These calculated values have been blurred a little, so none is exact

We ran approximate r2SCAN on B atom at an interstitial site in the +1 charge state in GaN (wurtzite) and found that its migration barrier (within the (0 0 1) plane) is 1.36 eV.